Estimates for ideal, clean interfaces

estimated r2SCAN+rVV10 gives orthorhombic Rb2Se3 (110) grown on trigonal Nd2O2Se (0001) a work of separation of 0.6 J/m2. estimated r2SCAN+rVV10 predicts that C2/c BiO2(100) on Pm-3m RbAu(110) has a work of separation of 1.2 J/m2. estimated r2SCAN+rVV10 predicts that orthorhombic SrSn (010) grown on monoclinic TaS3 (10-1) has a work of separation of 0.9 J/m2. estimated r2SCAN+rVV10 gives hexagonal V2AlC (0001) grown on orthorhombic Ba2ZnBi2 (011) (remark: this method failed a lab check: work of separation) a work of separation of 2 J/m2.